compound; symmetry; system; functional; remark; result
glassy Se-Al-Ge (14 at.% Al and 14 at.% Ge, balance Se); -; -; ML-r²SCAN+D3; a learned potential made the glass; formation energy -0.32 eV/atom
glassy Se-Te-Ge-Sb-As (28 at.% Te, 26 at.% Ge, 11 at.% Sb and 4 at.% As, balance Se); -; -; ML-DFT-HSE06; a learned potential made the glass; estimated gap without tail states 1.59 eV
PtCu6In3; P21/m; (122) surface; ML-DFT-r2SCAN; -; work function 4.55 eV
crystalline Sc3Si on an amorphous HfO2 substrate; -; -; ML-DFT-r2SCAN; a learned potential made the glass; unrelaxed work of separation 4.18 J/m²
SrMg5In7; Imm2, #44; -; ML-DFT-r2SCAN; -; bulk modulus 43.5 GPa
Ca3MgMo4S2O18; Pmn2_1, #31; O_i, in the growth that favours it most; ML-r²SCAN+rVV10 with HSE06 band edges; further charges may be stable; formation energy with Fermi level in mid gap 1.94 eV
Bi2Te2S; R-3m; -; ML-r²SCAN+rVV10; -; mean lattice thermal conductivity with one isotope of each element at 300 K by the Boltzmann equation in r2SCAN 2.03 W/(m K)
Im-3m Nb(100) on R-3 MgTiO3(0001); -; -; ML-r²SCAN+rVV10 with HSE06 band edges; this method failed a lab check; electron barrier 0.62 eV